Surrogate-model predictions

ML-predicted r2SCAN+rVV10 run on Mo₃Te₄(011̄2) [R3̄] deposited on MgAg(110) [Pm3̄m] finished: work of separation = 0.92 J/m²
ML-predicted r2SCAN+rVV10 run on PdCoO₂(0001) [R3̄m] deposited on tin(110) [I4₁/amd] finished: work of separation = 3.6 J/m²
ML-predicted r2SCAN+rVV10 run on I4/mcm Ta2Ni(211) on Fm-3m TiC(100) finished: work of separation = 3.85 J/m²
ML-predicted r2SCAN+rVV10 run on lutetium titanate (110) [Fd3̄m] deposited on rubidium hexachloroplumbate (110) [Fm3̄m] finished: work of separation = 0.51 J/m²
ML-predicted r2SCAN+rVV10 run on thallium monoselenide (211) [I4/mcm] deposited on barium calcium tungstate (001) [I4/m] finished: work of separation = 0.65 J/m²
ML-predicted r2SCAN+rVV10 run on Mo₃Ga(110) [Pm3̄n] deposited on potassium chloride (110) [Fm3̄m] (remark: this method failed a lab check: work of separation) finished: work of separation = 0.85 J/m²
ML-predicted r2SCAN+rVV10 run on zinc(0001) [P6₃/mmc] deposited on tantalum(V) nitride (110) [Cmcm] (remark: this method failed a lab check: work of separation) finished: work of separation = 0.88 J/m²
ML-predicted r2SCAN+rVV10 run on silver(110) [Fm3̄m] deposited on ruthenium diantimonide (010) [Pnnm] (remark: this method failed a lab check: work of separation) finished: work of separation = 1.57 J/m²
ML-predicted r2SCAN+rVV10 run on Ni₃Ge(100) [Pm3̄m] deposited on lead fluoride (111) [Fm3̄m] (remark: this method failed a lab check: work of separation) finished: work of separation = 1.04 J/m²
ML-predicted r2SCAN+rVV10 run on silver zinc tin sulfide (001) [I4̄2m] deposited on Bi₂TeO₅(100) [Aem2] finished: work of separation = 0.42 J/m²
ML-predicted r2SCAN+rVV10 run on Fm-3m YSe(100) on P63/mmc Co(0001) finished: work of separation = 2.16 J/m²
ML-predicted r2SCAN+rVV10 run on manganese phosphorus trisulfide (001) [C2/m] deposited on cadmium chloride (0001) [R3̄m] finished: work of separation = 0.19 J/m²
ML-predicted r2SCAN+rVV10 run on Ir₃Si(001) [I4/mcm] deposited on HoHg(100) [Pm3̄m] finished: work of separation = 4.7 J/m²
ML-predicted r2SCAN+rVV10 run on scandium diboride (101̄1) [P6/mmm] deposited on calcium chloride (110) [Pnnm] (remark: this method failed a lab check: work of separation) finished: work of separation = 0.71 J/m²
ML-predicted r2SCAN+rVV10 run on titanium carbide (100) [Fm3̄m] deposited on terbium(0001) [P6₃/mmc] finished: work of separation = 2.8 J/m²
ML-predicted r2SCAN+rVV10 run on discandium carbide (0001) [P3̄m1] deposited on Ag₃Sn(100) [Pmmn] finished: work of separation = 2.58 J/m²